Surrogate-model predictions

Q: What does ML-estimated HSE06 give for the nearest-neighbour pair of Fe at a site normally held by Hf and one Ga atom in place of a host O atom in HfZrO4 (space group Pc) (an ordered alloy)?
A: The E_B (neutral) is 3.91 eV.

Task: estimate the estimated HSE06 result for S in place of one O atom beside Fe on the Si site in α-quartz SiO2.
Answer: charge-conserving binding energy for Fe_Si(+1) + S_O(+1) → Fe_Si–S_O(+2) 2.36 eV

Q: What does estimated HSE06 give for the Ga interstitial as a nearest neighbour of substitutional Se on the O site in beta-Ga2O3 (space group C2/m)?
A: The stabilization energy of the pair in Se_O(0) + Ga_i(+3) → Se_O–Ga_i(+3) is 0.37 eV.

Task: estimate the ML-estimated HSE06 result for La replacing a Ga atom paired with an extra, interstitial Na atom in crystalline InGaZnO4, with Ga and Zn ordered in rows.
Answer: association energy for La_Ga(+1) + Na_i(+1) → La_Ga–Na_i(+2) -0.05 eV

Q: What does estimated HSE06 give for a Si_Ge substitution next to a Co interstitial in hexagonal GeO2?
A: The complex binding energy, Si_Ge(0) + Co_i(-1) → Si_Ge–Co_i(-1) is 0.25 eV.

Task: estimate the ML-HSE06 result for the Al_Si-Al_Si complex in 3C-SiC (space group F-43m).
Answer: binding energy in the neutral charge state 0.17 eV

Task: estimate the surrogate HSE06 result for a Cr atom at an interstitial site paired with a K atom at an interstitial site in zinc-blende GaAs.
Answer: fixed-charge binding energy for Cr_i(0) + K_i(+1) → Cr_i–K_i(+1) 0.26 eV

Task: estimate the ML-predicted HSE06 result for the Ca_Ga-Sc_Ga complex in α-GaN.
Answer: complex binding energy with E_F at the valence band's top 0.07 eV